Estimated by a model fitted to DFT

| Compound | Symmetry | System | Theory | Result |
|---|---|---|---|---|
| SiC | P63mc | In_C–V_C complex in charge state +1, 4H | ML-predicted r2SCAN | kinetic barrier to long-range diffusion 6.31 eV |
| zinc-blende AlAs | - | N substituting As and migrating via a As vacancy, q = +3 | ML-estimated r2SCAN | rate-limiting migration barrier 2.35 eV |
| AlN | P63mc | Hf migration by the vacancy mechanism, wurtzite, on Al's site, paired with a vacancy of Al, charge -2 | surrogate HSE06 | migration energy 2.68 eV |
| wurtzite ZnO | - | P(O) diffusing via V(O) [-1] | ML-estimated r2SCAN | activation energy for migration 2.85 eV |